# A fitted model's guesses for materials that may not exist

When a rhombohedral RbLaS₂(0001)/cubic InP(111)B heterostructure is calculated with ML-r²SCAN+rVV10 with HSE06 band edges, the valence band offset ΔEv (positive if lower in InP) is -1.23 eV.

We ran ML-DFT (PBEsol) on LuSb₂Cl₆ in P3₂12, trigonal and found that its bulk elastic modulus is 8.4 GPa.

When In–Ge–Se glass (10 at.% In, 56 at.% Ge and 34 at.% Se) is calculated with ML-r²SCAN+rVV10 (remark: a learned potential made the glass), the ρ is 5.18 g/cm³.

We ran ML-r²SCAN with HSE06 band edges on an oxygen interstitial in K₄TlY₃O₈ in R3̄m, rhombohedral (remark: further charges may be stable) and found that its (+/0) defect level above the top of the valence band is 0.84 eV.

When the (114) surface of Ti2TaC3 in Immm is calculated with an ML model of the study of adsorption in HSE06 (starting from r²SCAN's structures), the H adsorption energy (HSE06) is -0.19 eV.

We ran ML-r2SCAN meta-GGA on a Pt₃Mg gate electrode on a-Al₂O₃ (remark: a learned potential made the glass) and found that its work of separation W_sep without relaxation is 1.81 J m⁻².

When BiIr₄S₈ in C2/m, monoclinic is calculated with ML-r²SCAN+rVV10, the ΔHf is -0.51 eV/atom.

We ran ML-r²SCAN+rVV10 with HSE06 band edges on Pm-3m FeCo(110) on Pm-3m SrTiO3(100) (remark: this method failed a lab check) and found that its electron injection barrier is 0.38 eV.

We ran ML-r2SCAN meta-GGA on Ge₂₃RuN₃₂ in P4̄3m, cubic and found that its static dielectric constant is 12.5.

When bilayer PtTeI₄ is calculated with ML-r²SCAN+rVV10 (remark: this method failed a lab check), the work of separation W_sep is 0.261 J m⁻².

We ran ML-DFT (PBEsol) on Ca₂ScZn₃ in Cmmm, orthorhombic and found that its predicted VBM–CBM gap is 0.00 eV.

When SrCaZnSb₂ in Cmc2₁, orthorhombic is calculated with ML-r²SCAN+rVV10, the predicted VBM–CBM gap is 0.33 eV.

We ran ML-r²SCAN with HSE06 band edges on O on Na's site in NaNiO2 in C2/m (remark: further charges may be stable) and found that its (+/0) defect level above the top of the valence band is 0.97 eV.

We ran ML-r²SCAN+rVV10 on Sn–As–Te glass (37 at.% Sn, 45 at.% As and 18 at.% Te) (remark: a learned potential made the glass) and found that its E_form is 0.02 eV/atom.

When amorphous Al47Sr21La21Hf11 oxide is calculated with ML-r2SCAN meta-GGA (remark: a learned potential made the glass), the static k value is 13.8.

We ran ML-r2SCAN meta-GGA on the TiV₆Re₂SiMo₂ (100) surface in I4̄m2, tetragonal and found that its surface formation energy is 2.96 J m⁻².

We ran ML-r²SCAN on a learned potential's paths on diffusion of interstitial oxygen in Bi₅Ge₃O in P6₃/mcm, hexagonal (path: the easiest) and found that its migration energy barrier is 0.59 eV.

When a substitutional chlorine impurity at the oxygen site in CdZn₄O₅ in I4̄m2, tetragonal (under the most favorable growth conditions for the defect) is calculated with ML-r²SCAN with HSE06 band edges (remark: further charges may be stable), the defect formation enthalpy with the Fermi energy at midgap is -0.25 eV.

We ran ML-r2SCAN meta-GGA on Sc₅TiAu₄ in P4/mmm, tetragonal and found that its elastic shear modulus is 39.5 GPa.

We ran ML-r2SCAN meta-GGA on BaZn2Ga2Au15 in Cmcm and found that its Drude plasma frequency is 4.35 eV.

When Cs vacancy in CsPrHgSe3 in Cmcm (in the growth that favours it most) is calculated with ML-r²SCAN+rVV10 with HSE06 band edges (remark: further charges may be stable), the defect formation enthalpy with the Fermi energy at midgap is 0.46 eV.

We ran ML-r²SCAN+rVV10 on the (001) surface of KSnS2F in P21/m and found that its surface formation energy is 0.25 J m⁻².

When amorphous Al71Mg18As11 oxide is calculated with ML-r2SCAN meta-GGA (remark: a learned potential made the glass), the predicted band gap Eg including band-tail states is 3.73 eV.

When amorphous Si64Al25La11 oxide is calculated with ML-r2SCAN meta-GGA (remark: a learned potential made the glass), the predicted band gap Eg including band-tail states is 4.35 eV.